Estimated by a model fitted to DFT

Pnma Ni2Si(001) covered by P2_13 PdGa(100) by estimated r2SCAN+rVV10 => ideal work of separation 3.29 J m-2
Pcca BiGaO3(010) covered by Pm-3m ScRh3(111) by estimated r2SCAN+rVV10 (remark: this method failed a lab check: work of separation) => ideal work of separation 1.6 J m-2
Fm-3m Au(110) on P63/mmc MgMoN2(0001) by estimated r2SCAN+rVV10 (remark: this method failed a lab check: work of separation) => ideal work of separation 2.37 J m-2
Fd-3m C(110) covered by Cmc2_1 Si2N2O(110) by estimated r2SCAN+rVV10 => ideal work of separation 2.15 J m-2
P4_2/mmc PtS(100) covered by Cmcm Fe3Al2Si4(001) by estimated r2SCAN+rVV10 (remark: this method failed a lab check: work of separation) => ideal work of separation 3.5 J m-2
I4_1/a CaWO4(001) covered by Pm-3m Fe4N(100) by estimated r2SCAN+rVV10 (remark: this method failed a lab check: work of separation) => ideal work of separation 1.52 J m-2
Fm-3m BaSe(100) covered by Fd-3m Ca2Ta2O7(100) by estimated r2SCAN+rVV10 => ideal work of separation 0.68 J m-2
I4/mmm In(110) on Fm-3m HoN(100) by estimated r2SCAN+rVV10 (remark: this method failed a lab check: work of separation) => ideal work of separation 1.22 J m-2
Cu3Au(111) deposited on Pd-terminated delafossite-type PdCoO2(0001) by estimated r2SCAN+rVV10 (remark: this method has passed no lab check, and failed one on pairs that react) => ideal work of separation 3.87 J m-2
I4_1/a CaZnF4(001) covered by I4/mmm Y2BiO2(001) by estimated r2SCAN+rVV10 (remark: this method failed a lab check: work of separation) => ideal work of separation 2.6 J m-2
R-3m Ti5Al2C3(0001) covered by I4/mmm TaNi2(001) by estimated r2SCAN+rVV10 => ideal work of separation 4.83 J m-2
Pm-3m LaAlO3(110) covered by Cmcm Nb2B3(010) by estimated r2SCAN+rVV10 (remark: this method failed a lab check: work of separation) => ideal work of separation 2.11 J m-2
P2_1/c La2Si2O7(001) covered by Pnma FeB(001) by estimated r2SCAN+rVV10 (remark: this method failed a lab check: work of separation) => ideal work of separation 1.15 J m-2
R-3m B(01-12) covered by P-3m1 Ge2Sb2Te5(0001) by estimated r2SCAN+rVV10 => ideal work of separation 2.07 J m-2
R-3m TlErS2(0001) covered by C2/m Al2O3(100) by estimated r2SCAN+rVV10 => ideal work of separation 0.21 J m-2
C2/m TiO(20-1) covered by Cmcm BaPd(010) by estimated r2SCAN+rVV10 => ideal work of separation 0.86 J m-2
I4/mmm TiGa3(112) on Pm-3m HoTl(100) by estimated r2SCAN+rVV10 => ideal work of separation 2.66 J m-2
Pnma TiSi(001) covered by P-6m2 WC(10-11) by estimated r2SCAN+rVV10 => ideal work of separation 3.73 J m-2
P6/mmm ThNi2(10-11) covered by P4/mbm Hf3Ge2(110) by estimated r2SCAN+rVV10 => ideal work of separation 3.52 J m-2
F-43m InAs(100) covered by Pm-3m YAg(110) by estimated r2SCAN+rVV10 (remark: this method failed a lab check: work of separation) => ideal work of separation 1.9 J m-2
Fd-3m Ge(100) covered by Pm-3m NdZn(100) by estimated r2SCAN+rVV10 (remark: this method failed a lab check: work of separation) => ideal work of separation 2.58 J m-2
P6_3/m Ba4Ta2O9(0001) covered by P4/mbm RbAlF4(100) by estimated r2SCAN+rVV10 => ideal work of separation 0.62 J m-2
I4/mcm Ni2B(110) covered by Fm-3m TaN(100) by estimated r2SCAN+rVV10 => ideal work of separation 3.1 J m-2
Fd-3m YNi2(100) covered by Fm-3m HfB12(100) by estimated r2SCAN+rVV10 => ideal work of separation 5.24 J m-2
Pm-3m MgAg(111) on F-43m GaAs(110) by estimated r2SCAN+rVV10 (remark: this method failed a lab check: work of separation) => ideal work of separation 1.23 J m-2
Pm-3m Ni3Si(100) on Fm-3m ThN(100) by estimated r2SCAN+rVV10 => ideal work of separation 3.44 J m-2
I41/amd YSi2(001) on I4/mcm Ni2B(101) by estimated r2SCAN+rVV10 => ideal work of separation 4.22 J m-2
Pnma NiSi(111) covered by Pnnm CuSe2(101) by estimated r2SCAN+rVV10 => ideal work of separation 1.75 J m-2
C2/m HgCdO2(100) covered by Pna2_1 ZnGeN2(100) by estimated r2SCAN+rVV10 => ideal work of separation 1.38 J m-2
P6_3/mmc Ta2GaC(0001) covered by Pm-3m HfIr3(111) by estimated r2SCAN+rVV10 => ideal work of separation 5.98 J m-2
P6_3/mmc Sr(10-10) covered by Fm-3m Al(110) by estimated r2SCAN+rVV10 => ideal work of separation 1.61 J m-2
F-43m ZrCoBi(110) covered by I4/mmm K2MgH4(001) by estimated r2SCAN+rVV10 => ideal work of separation 0.45 J m-2